Crystal & Method & Remark & Work of separation [J/m²] \\
\hline
orthorhombic CuSe2(010) deposited on tetragonal SnO2(100) & ML-r2SCAN+rVV10 & this method failed a lab check & 0.41 \\
cubic CdTe(100) deposited on hexagonal Ru(0001) & ML-r2SCAN+rVV10 & this method failed a lab check & 2.09 \\
orthorhombic YCrO3(100) deposited on cubic KMnF3(111) & ML-r2SCAN+rVV10 & this method failed a lab check & 1.74 \\
orthorhombic Fe3C(110) deposited on post-perovskite CaPtO3(110) & ML-r2SCAN+rVV10 & this method failed a lab check & 3.66 \\
face-centered cubic Pt(111) deposited on trigonal BaZnO2(01-12) & ML-r2SCAN+rVV10 & this method failed a lab check & 1.72 \\
cubic InP(110) deposited on trigonal BaMg2As2(0001) & ML-r2SCAN+rVV10 & this method failed a lab check & 0.84 \\
bct In(101) deposited on tetragonal TaP(103) & ML-r2SCAN+rVV10 & this method failed a lab check & 1.51 \\
face-centered cubic Pt(100) deposited on orthorhombic CaSc2O4(001) & ML-r2SCAN+rVV10 & this method failed a lab check & 1.65 \\
orthorhombic YGe(010) deposited on cubic SrTiO3(110) & ML-r2SCAN+rVV10 & this method failed a lab check & 1.67 \\
rutile-type RuO2(110) deposited on cubic VN(100), fit 2 & ML-r2SCAN+rVV10 & this method failed a lab check & 2.04 \\
R-3m NaN3(11-20) on I41/a CaMoO4(001) & ML-r2SCAN+rVV10 & this method failed a lab check & 0.50 \\
cubic RuAl(111) deposited on β-Co(100) & ML-r2SCAN+rVV10 & this method failed a lab check & 4.71 \\
hexagonal GaS(0001) deposited on orthorhombic In4Se3(100) & ML-r2SCAN+rVV10 & this method failed a lab check & 0.20 \\
D03 LaMg3(100) deposited on 4H SiC(11-20) & ML-r2SCAN+rVV10 & this method failed a lab check & 2.65 \\
P63/mmc Mg(0001) on Cmc21 WP2(010) & ML-r2SCAN+rVV10 & this method failed a lab check & 1.59 \\
Pnnm OsAs2(010) on I4/mmm Sr4P2O(001), fit 2 & ML-r2SCAN+rVV10 & this method failed a lab check & 0.93 \\
orthorhombic PtO2(100) deposited on cubic TiN(100) & ML-r2SCAN+rVV10 & this method failed a lab check & 3.34 \\
cubic SrMg(110) deposited on cubic CsPbBr3(100) & ML-r2SCAN+rVV10 & this method failed a lab check & 1.14 \\
cubic InSb(110) deposited on tetragonal CdSiAs2(110) & ML-r2SCAN+rVV10 & this method failed a lab check & 0.63 \\
Mn5Si3-type Ti5Si3(0001) deposited on cubic TaN(100), fit 2 & ML-r2SCAN+rVV10 & this method failed a lab check & 3.05 \\
cubic Ar(100) deposited on cubic Si(100), fit 4 & ML-r2SCAN+rVV10 & this method failed a lab check & 0.12 \\
rhombohedral PdCoO2(0001) deposited on tetragonal TiAlN2(001) [rock salt (100)] & ML-r2SCAN+rVV10 & this method failed a lab check & 4.55 \\
monoclinic Nb6C5(110) deposited on SiO2(001) [P41212] & ML-r2SCAN+rVV10 & this method failed a lab check & 2.48 \\
Fd-3m ZnGa2O4(100) on F-43m AlSb(110) & ML-r2SCAN+rVV10 & this method failed a lab check & 1.86 \\